## monoclinic Tm₂Mo₃Ge₄ (space group #14)
ML-r2SCAN meta-GGA results
colour CIELAB (L*): 74

## Mg9Mn2Cu9NiRh2 (space group P3m1)
ML-r2SCAN meta-GGA results
colour CIELAB (L*): 84

## monoclinic Mg₇Ag₂ (space group #12)
ML-r2SCAN meta-GGA results
colour CIELAB (L*): 94

## YSr5Ag4 (space group C2/m)
ML-r2SCAN meta-GGA results
colour CIELAB (L*): 81

## tetragonal Eu₂Co₃AuGe₄ (space group #115)
ML-r2SCAN meta-GGA results
colour CIELAB (L*): 75

## cubic Mo₃Cu (space group #225)
ML-r2SCAN meta-GGA results
colour CIELAB (L*): 83

## HgGaMg2 (space group P63/mmc)
ML-r2SCAN meta-GGA results
colour CIELAB (L*): 89

## orthorhombic La₁₄AlPd₅RuAu₂ (space group #71)
ML-r2SCAN meta-GGA results
colour CIELAB (L*): 80

## rhombohedral Li₃Nb₅Tl₂Re₃Pd₃ (space group #160)
ML-r2SCAN meta-GGA results
colour CIELAB (L*): 80

## orthorhombic Ru₃IrGa₄ (space group #47)
ML-r2SCAN meta-GGA results
colour CIELAB (L*): 66

## orthorhombic Sr₂AlSnSe₅ (space group #36)
ML-r2SCAN+rVV10 results
colour CIELAB (L*): 57

## orthorhombic Y₅CrNi₂ (space group #55)
ML-r2SCAN meta-GGA results
colour CIELAB (L*): 77

## YHfC2 (space group R-3m)
ML-r2SCAN meta-GGA results
colour CIELAB (L*): 71

## cubic Ca₂PtGa (space group #225)
ML-r2SCAN meta-GGA results
colour CIELAB (L*): 76

## tetragonal Ba₂ZrRu₃In₄ (space group #115)
ML-r2SCAN meta-GGA results
colour CIELAB (L*): 79

## trigonal HfTa₃Nb₈ (space group #164)
ML-r2SCAN meta-GGA results
colour CIELAB (L*): 75

## hexagonal Pd₅Pb₃ (space group #189)
ML-r2SCAN meta-GGA results
colour CIELAB (L*): 81

## trigonal Sr₃Mg₃Ni₂As₆Pt₂ (space group #156)
ML-r2SCAN meta-GGA results
colour CIELAB (L*): 63

## orthorhombic Sr₃Rh₂Ga₉ (space group #71)
ML-r2SCAN meta-GGA results
colour CIELAB (L*): 79

## tetragonal InNi₄Zn₈ (space group #139)
ML-r2SCAN meta-GGA results
colour CIELAB (L*): 79

## SrMgSn2 (space group P4/mmm)
ML-r2SCAN meta-GGA results
colour CIELAB (L*): 84

## monoclinic Sc₆AsN₂Te₃ (space group #12)
ML-r2SCAN meta-GGA results
colour CIELAB (L*): 64

## tetragonal Pd₁₂InSb₃ (space group #123)
ML-r2SCAN meta-GGA results
colour CIELAB (L*): 85

## TaFe4Ge4 (space group I4/m)
ML-r2SCAN meta-GGA results
colour CIELAB (L*): 77